Estimates, from a fitted model

For each compound: ML-estimated high-frequency dielectric constant; ML-estimated melting temperature T_m [K]
Ta3LiBr16 is 4.32 549
LaHBr4 is 3.59 695
CdMnLa2O6 is 5.3 1849
Na0.98Fe0.36Co0.64S2 is 6.2 1039